Formula, Symmetry, Case, Method, Remark, Result
Cu2HfGa, P63/mmc, (10-10) surface, ML-r²SCAN+rVV10, -, surface energy 2.25 J/m²
ZnCu2SiSe3S, "Cmcm, orthorhombic", -, ML-HSE06, -, static dielectric constant 9.3
Ga6Fe, "Cmcm, orthorhombic", -, ML-r²SCAN, -, resistivity at 300 K 61 μΩ cm
FrPBi, "Imm2, orthorhombic", -, ML-r²SCAN, -, mean lattice thermal conductivity with one isotope of each element at 300 K by the Boltzmann equation in r2SCAN 0.38 W/(m K)
palladium (Pd), -, dilute Sn dopant, ML-r²SCAN, -, heat of solution from its element -2.04 eV
amorphous 90.5WO3–5.3Y2O3–4.2TiO2 (mol%), -, -, ML-r²SCAN, a learned potential made the glass, static dielectric constant 11.1
Te3Cu3Ga8, "P4mm, tetragonal", (111) facet, ML-r²SCAN, -, surface energy 0.45 J/m²
vanadium pentoxide (V2O5), "I-4, tetragonal", (101) facet, ML-r²SCAN, -, surface energy 0.33 J/m²
amorphous 64.5Al2O3–17.3In2O3–18.2PbO (mol%), -, -, ML-r²SCAN+rVV10, a learned potential made the glass, formation energy -2.81 eV/atom
amorphous Ge43Ga13In7W37, -, -, ML-r²SCAN with HSE06's shift, a learned potential made the glass; this method failed a lab check, estimated Tauc gap 1.92 eV
AcAgOS, P1, -, ML-r²SCAN, -, formation energy -2.18 eV per atom
Mn23C6, "Fm-3m, cubic", (111) facet, ML-r²SCAN, -, work function 4.07 eV
Pd2Mn2SrBa3O12, "R-3m, rhombohedral", -, ML-r²SCAN+U, -, bulk modulus 117 GPa
La2MgCSb, P4/mmm, -, ML-r²SCAN, -, resistivity at 300 K 53 μΩ cm
In2Ga2SiTe4, C2, "(30-1) surface, from the bulk band edges", ML-r²SCAN, -, ionization potential 5.19 eV
amorphous 76.5SiO2–23.5La2O3 (mol%), -, -, ML-HSE06, a learned potential made the glass, estimated gap with tail states 5.80 eV
CaCu2Ga2, P4/nmm, -, ML-r²SCAN, -, shear modulus 27.8 GPa
ZrGeO4, Cmmm, (010) surface, ML-r²SCAN, -, ionization potential 7.69 eV
Ru2Al2O7, "C2/m, monoclinic", "(010) facet, from the bulk band edges", ML-HSE06, -, ionization potential 6.81 eV
bilayer NbFeTe2, -, -, ML-r²SCAN+rVV10, this method failed a lab check, work of separation 0.356 J/m²
Mn3Nb2Ge, "P63/mmc, hexagonal", -, ML-GGA-PBEsol, -, bulk modulus 238 GPa
amorphous In0.58Si0.35Hf0.07O1.12N0.393, -, -, ML-r²SCAN with HSE06's shift, a learned potential made the glass; this method failed a lab check, estimated Tauc gap 2.86 eV
V2Sr3H2O5, "Immm, orthorhombic", -, ML-r²SCAN, without LO-TO splitting, highest zone-center phonon frequency 1506 cm⁻¹
"TlF(001) (Pbcm)/4H SiC(10-10), lattice match 3", -, -, ML-r²SCAN+rVV10, this method failed a lab check, work of separation 1.43 J/m²